All results below come from a machine-learned surrogate that estimates what the named method would give; none is a calculation or measurement. Some random noise has been added.

Here the relaxed separation work (lower of the values for leaving the impurity on the film or on the substrate) for the Pt<sub>3</sub>Sn(111)-on-SiO<sub>2</sub>(0001) (quartz structure) interface carrying 6.1 Cl atoms per square nanometre (remark: not checked against measurements) is given by ML-predicted DFT (r2SCAN) as about 0.06 J/m2.
For the Tl(0001)/NbB(111) (CrB structure) interface after the addition of H at 0.62 monolayer coverage (remark: this method has passed no lab check, and failed one on pairs that react), we find the ML-predicted r²SCAN+rVV10 relaxed work of adhesion to be 1.20 J/m2.
According to ML-predicted r²SCAN+rVV10, the relaxed work of separation (impurity left on the energetically preferred surface) for the Pb(111)-on-CaMoO<sub>4</sub>(112) (scheelite structure) interface carrying 4.0e14 B atoms per square centimetre (remark: this method failed a lab check: a work of adhesion's change between two substrates) equals 0.49 J/m2.
For the Ba(110)/Y-ended YB<sub>2</sub>(11-21) (aluminium diboride structure) boundary decorated with B at 7.1 atoms per nm² (remark: not checked against measurements), we find the ML-predicted DFT (r2SCAN) work of adhesion (energy per area to part the interface into relaxed surfaces, leaving the impurity where the energy is lower) to be 1.3 J/m2.
For a system consisting of a layer of Ni(111) on a substrate of Al<sub>2</sub>O<sub>3</sub>(11-20) (corundum structure) with C at 0.57 monolayer coverage sandwiched between them (remark: not checked against measurements), the ML-predicted DFT (r2SCAN) work of separation after relaxation is 0.1 J/m2.
As for Os(0001) in contact with C-ended WC(0001) (tungsten carbide structure) across an interface containing H at a dose of 1.0e15 cm^-2 (remark: not checked against measurements), the relaxed work of separation (cost per unit area of detaching the film, with the impurity on the more favourable face) with ML-predicted DFT (r2SCAN) comes out at 1.89 J/m2.
Within the ML-predicted DFT (r2SCAN) approximation, the work of adhesion (energy per area to part the interface into relaxed surfaces, leaving the impurity where the energy is lower) for Cu(001) deposited over 13.1 atoms/nm² of S on V<sub>2</sub>O<sub>5</sub>(001) (shcherbinaite structure) (remark: not checked against measurements) takes the value 0.06 J/m2.
For a film of Li(110) on Ta<sub>2</sub>C(0001) (anti-CdI2 structure) with Cl impurities at 3.7e14 cm⁻² at the interface (remark: not checked against measurements), the relaxed work of separation (cost per unit area of detaching the film, with the impurity on the more favourable face) at the ML-predicted DFT (r2SCAN) level of theory is 1.6 J/m2.
The value we adopt for the ML-predicted r²SCAN+rVV10 work of separation (relaxed, with the impurity staying on whichever surface gives the lower energy) of TiN(110) (rock salt structure) covered first with O at a coverage of 0.17 ML and then with Cu(111) (remark: this method has passed no lab check, and failed one on pairs that react) is 1.5 J/m2.
If ML-predicted r²SCAN+rVV10 is used for Mg(0001) in contact with TiB(210) (FeB structure) across an interface containing a sheet density of 3.8e14 O atoms per cm² (remark: this method has passed no lab check, and failed one on pairs that react), the resulting work of adhesion (energy per area to part the interface into relaxed surfaces, leaving the impurity where the energy is lower) is about 1.7 J/m2.
